Values estimated by a neural network for real and hypothetical materials (not calculations).

We ran ML-HSE06+SOC on the Ge–Al0.1875Ga0.8125P0.5625Sb0.4375 heterointerface, pseudomorphic on Si0.59375Ge0.40625(001) (remark: this method failed a lab check) and found that its CBO (Al0.1875Ga0.8125P0.5625Sb0.4375 − Ge) is 0.0 eV.

We ran ML-HSE06+SOC on GaN/Mg0.0625Cd0.0625Zn0.875O on ZnO(0001) (remark: this method failed a lab check) and found that its CBO (Mg0.0625Cd0.0625Zn0.875O − GaN) is -0.4 eV.